Rough figures, taken from calculations and perturbed at random

When a Ge atom occupying a Ga site next to a Si_Ga substitution in wurtzite GaN is calculated with approximate HSE06, the Fermi-level-dependent binding energy at the conduction band's bottom is -0.74 eV. When a complex of silicon at a hafnium site and titanium replacing a hafnium atom in HfO2 (space group Pca21) is calculated with approximate HSE06, the binding energy of the complex formed via Si_Hf(-1) + Ti_Hf(-1) → Si_Hf–Ti_Hf(-2) is 0.18 eV. We ran approximate HSE06 on one Zr atom in place of a host Al atom adjacent to an extra H atom between lattice sites in wurtzite AlN and found that its stabilization energy of the pair in Zr_Al(+1) + H_i(-1) → Zr_Al–H_i(0) is 0.87 eV. We ran approximate HSE06 on the nearest-neighbour pair of one N atom in place of a host O atom and the V_In defect in crystalline InGaZnO4, with Ga and Zn ordered in rows (remark: N_O–v_In(+4) may not be converged; N_O(+5) may not be converged; the host may rearrange around v_In(0)) and found that its equilibrium binding energy at the valence band's top is 5.54 eV. When germanium on the silicon site next to a nitrogen interstitial in diamond cubic Si (space group Fd-3m) is calculated with approximate HSE06, the pair binding energy (Ge_Si(0) + N_i(-1) → Ge_Si–N_i(-1)) is 0.2 eV. When a hydrogen atom at an interstitial site beside selenium replacing an arsenic atom in zinc-blende GaAs is calculated with approximate HSE06, the complex binding energy with E_F at mid-gap is -0.09 eV. When F replacing a S atom beside C in place of one S atom in bulk 2H-MoS2 is calculated with approximate HSE06, the binding energy (positive if they attract) (Fermi level at the valence band's top) is 0.01 eV. We ran approximate HSE06 on the Be_In-Si_In complex in zinc-blende InP (space group F-43m) and found that its complex binding energy, Be_In(-1) + Si_In(+1) → Be_In–Si_In(0) is 0.14 eV. We ran approximate HSE06 on the C_Al-N_O pair in α-Al2O3 (remark: C_Al–N_O(+4) has rearranged away from the named sites; N_O(+4) may not be converged) and found that its binding energy with the Fermi level at the valence band's top is 2.04 eV. When scandium substituting for hafnium next to an extra, interstitial hydrogen atom in HfZrO4 (space group Pc) (an ordered alloy) is calculated with approximate HSE06, the pair binding energy (Sc_Hf(-1) + H_i(-1) → Sc_Hf–H_i(-2)) is 0.18 eV. We ran approximate HSE06 on the N_O-Si_Al pair in rhombohedral LaAlO3 (space group R-3c) and found that its stabilization energy of the pair in N_O(0) + Si_Al(+1) → N_O–Si_Al(+1) is -0.13 eV. We ran approximate HSE06 on a complex of B on the N site and C at a N site in bulk hexagonal BN and found that its reaction energy gain for B_N(0) + C_N(-1) → B_N–C_N(-1) is -0.28 eV.